Properties predicted by machine learning (not calculations)

formula	space group	system	theory	remark	result
P-3m1 TiS2(0001) on Fm-3m MgSe(100)	-	-	ML-r²SCAN+rVV10 with HSE06 band edges	-	valence band offset of TiS2 with respect to MgSe -0.17 eV
tantalum molybdenum sulfide (TaMo2S6)	No. 63	(010) face	ML-r²SCAN+rVV10	-	workfunction 5.97 eV
hexagonal WSe2(0001)/orthorhombic AlInN2(010) [wurtzite (10-10)] interface	-	-	ML-r²SCAN+rVV10 with HSE06 band edges	-	valence band offset of WSe2 with respect to AlInN2 0.58 eV
K3Ba6Np4Sn6N21O32	No. 1	-	ML-r2SCAN meta-GGA	-	hole effective mass mh* 20.8 m0
palmierite-type Ba3V2O8(0001)/trigonal CaMg2Bi2(0001) interface	-	-	ML-r²SCAN+rVV10 with HSE06 band edges	-	valence band offset of Ba3V2O8 with respect to CaMg2Bi2 -4.99 eV
CaTmHf2AlO8(001) surface	No. 4	-	ML-r2SCAN meta-GGA	-	r²SCAN ΔE_ads(O) 1.90 eV
Cu (copper)	-	Ag as a dilute alloying solute	ML-r2SCAN meta-GGA	-	solution energy referenced to the solute's elemental chemical potential 0.61 eV
amorphous Si48Sb31Ta21 oxynitride with 20% N	-	-	ML-r2SCAN meta-GGA	a learned potential made the glass	E_form -2.24 eV/atom